Estimates from a network trained on simulations for known or invented materials (not calculations):

When Ta-terminated Ta2B (001) covered by Pb (111) is calculated with ML-r²SCAN+rVV10 (remark: this method failed a lab check), the work of separation is 2.56 J/m².
We ran ML-r²SCAN+rVV10 on Hf-terminated SrHfO3 (101) covered by Al3Sc (111) (remark: this method failed a lab check) and found that its work of separation is 1.35 J/m².
When α-silicon nitride-structured Si3N4 (0001) covered by Sr (001) is calculated with ML-r²SCAN+rVV10 (remark: this method failed a lab check), the work of separation is 1.83 J/m².
We ran ML-r²SCAN+rVV10 on MgCO3 (10−14) covered by Ga (010) (remark: this method failed a lab check) and found that its work of separation is 0.33 J/m².
When CaTiO3 (100) covered by Cu (111) is calculated with ML-r²SCAN+rVV10 (remark: this method failed a lab check), the work of separation is 0.92 J/m².
When ZrC (110) covered by Pt (001) is calculated with ML-r²SCAN+rVV10 (remark: this method failed a lab check), the work of separation is 4.91 J/m².
We ran ML-r²SCAN+rVV10 on Nb2C (01−12) covered by W (110) (remark: this method failed a lab check) and found that its work of separation is 4.27 J/m².
We ran ML-r²SCAN+rVV10 on Ti-terminated Ti2AlN (0001) covered by Sn (100) (remark: this method failed a lab check) and found that its work of separation is 3.44 J/m².
When HfN (001) covered by Zn (0001) is calculated with ML-r²SCAN+rVV10 (remark: this method failed a lab check), the work of separation is 1.84 J/m².
When TaN-terminated Ta2N (11−21) covered by Pd (111) is calculated with ML-r²SCAN+rVV10 (remark: this method failed a lab check), the work of separation is 4.59 J/m².
When WSi2 (001) covered by K (110) is calculated with ML-r²SCAN+rVV10 (remark: this method failed a lab check), the work of separation is 1.21 J/m².
When Mo2N (101) covered by Li (110) is calculated with ML-r²SCAN+rVV10 (remark: this method failed a lab check), the work of separation is 2.36 J/m².
When Mo-terminated MoC (0001) covered by Ir (111) is calculated with ML-r²SCAN+rVV10 (remark: this method failed a lab check), the work of separation is 5.89 J/m².
We ran ML-r²SCAN+rVV10 on Sb(0001) on ZrO2(110) (polar orthorhombic hafnia structure) (remark: this method failed a lab check) and found that its work of separation is 0.52 J/m².
When MoB (112) covered by Al (111) is calculated with ML-r²SCAN+rVV10 (remark: this method failed a lab check), the work of separation is 3.09 J/m².
We ran ML-r²SCAN+rVV10 on Ti-terminated Ti3SiC2 (0001) covered by Cu (001) (remark: this method failed a lab check) and found that its work of separation is 4.23 J/m².